Surrogate-model predictions

According to estimated r2SCAN+rVV10, Pnma PtGe(001) on P6/mmm AlB2(10-12) has a work of separation per unit area of 2 J/m².

At the estimated r2SCAN+rVV10 level, a Pm-3m LaSn3(110)/Fddd InOF(011) junction (remark: this method failed a lab check: work of separation) shows a work of separation per unit area of 1.64 J/m².

According to estimated r2SCAN+rVV10, an I4/mmm MoSi2(101)/I-42d CuPN2(100) junction (remark: this method failed a lab check: work of separation) has a work of separation per unit area of 2.92 J/m².

According to estimated r2SCAN+rVV10, Fd-3m Si(100) on P4/nmm SrTiN2(001) has a work of separation per unit area of 2.5 J/m².

At the estimated r2SCAN+rVV10 level, a P213 CoSi(100)/P63/mmc Ru(0001) junction shows a work of separation per unit area of 4.2 J/m².

According to estimated r2SCAN+rVV10, a Pm-3m VIr3(111)/Im-3m Nb(111) junction has a work of separation per unit area of 4.64 J/m².

According to estimated r2SCAN+rVV10, a P213 PdGa(100)/Fm-3m Pt(100) junction has a work of separation per unit area of 3.72 J/m².

At the estimated r2SCAN+rVV10 level, an I41md TaAs(001)/F-43m BAs(110) junction (remark: this method failed a lab check: work of separation) shows a work of separation per unit area of 3.48 J/m².

At the estimated r2SCAN+rVV10 level, a Pm-3m NdB6(111)/R-3m PtTe(0001) junction shows a work of separation per unit area of 0.7 J/m².

At the estimated r2SCAN+rVV10 level, a Pm-3m HfRu(110)/Cmcm ScSi(010) junction shows a work of separation per unit area of 2.67 J/m².

According to estimated r2SCAN+rVV10, a Pm-3n V3Sb(100)/F-43m GaP(100) junction (remark: this method failed a lab check: work of separation) has a work of separation per unit area of 3.22 J/m².

According to estimated r2SCAN+rVV10, Im-3m W(100) on R-3m ScAlCO(01-12) (remark: this method failed a lab check: work of separation) has a work of separation per unit area of 2.62 J/m².